Machine-learning estimates, not calculations

Q: What does ML-predicted r2SCAN+rVV10 give for Al(111) (Fm$\bar{3}$m) on top of ZnPdF$_{6}$(0001) (R$\bar{3}$) (remark: this method failed a lab check: work of separation)?
A: The ideal work of separation is 5.15 J/m².

Q: What does ML-predicted r2SCAN+rVV10 give for YPd$_{3}$(100) (Pm$\bar{3}$m) on top of Al$_{4}$C$_{3}$(0001) (R$\bar{3}$m) (remark: this method failed a lab check: work of separation)?
A: The ideal work of separation is 2.29 J/m².

Q: What does ML-predicted r2SCAN+rVV10 give for a film of Sc(0001) on rhombohedral perovskite-structured LaAlO$_{3}$(10$\bar{1}$0) (remark: this method failed a lab check: a work of adhesion's change between two substrates)?
A: The ideal work of separation is 2.59 J/m².

Task: estimate the ML-predicted r2SCAN+rVV10 result for PdSb$_{2}$(110) (Pa$\bar{3}$) on top of YH$_{2}$(111) (Fm$\bar{3}$m).
Answer: ideal work of separation 1.63 J/m²

Q: What does ML-predicted r2SCAN+rVV10 give for MnSb(10$\bar{1}$0) (P6$_{3}$/mmc) on top of CaO$_{2}$(001) (I4/mmm) (remark: this method failed a lab check: work of separation)?
A: The ideal work of separation is 1.1 J/m².

Q: What does ML-predicted r2SCAN+rVV10 give for a film of TiAl(101) on B-type pentoxide-structured Nb$_{2}$O$_{5}$(100) (remark: this method failed a lab check: a work of adhesion's change between two substrates)?
A: The ideal work of separation is 2.07 J/m².

Task: estimate the ML-predicted r2SCAN+rVV10 result for a film of TiN(001) on lithiophosphate-structured Li$_{3}$PO$_{4}$(110) (remark: this method failed a lab check: a work of adhesion's change between two substrates).
Answer: ideal work of separation 0.8 J/m²

Q: What does ML-predicted r2SCAN+rVV10 give for R-3c Al2O3(0001) on P-3m1 SrZn2P2(0001)?
A: The ideal work of separation is 1.11 J/m².